Values estimated by a neural network for materials that may not exist (not calculations).

We ran ML-r2SCAN+rVV10, without spin-orbit coupling, averaged at 300 K, over all directions on CsRb(O2)Cl (Cm) and found that its mean hole mass is 7 mₑ.
We ran ML-hybrid DFT (HSE06) on a Ho-on-Cd substitution in cadmium(II) telluride (CdTe) (P6_422) (remark: further charges may be stable; 4f levels left out) and found that its transition level above valence band (+1/0) is 0.9 eV.